- RbScF4 (space group P21): ML-r2SCAN shifted to the HSE06 gap refractive index at long wavelengths 1.436